Machine-learning estimates, not calculations

orthorhombic Ag₃Sn(001)/hexagonal Co(101̄1) stack
functional: ML-predicted r2SCAN+rVV10
work of separation: 2.69 J/m²

P63/mcm Sc5Ge3(10-10) on P63/mmc SrAgP(10-10)
functional: ML-predicted r2SCAN+rVV10
remark: this method failed a lab check: work of separation
work of separation: 1.73 J/m²

Pnma NiGe(001) on Fm-3m La(100)
functional: ML-predicted r2SCAN+rVV10
work of separation: 2.89 J/m²

cubic LiBr(110)/tetragonal AgAlS₂(101) stack
functional: ML-predicted r2SCAN+rVV10
work of separation: 0.41 J/m²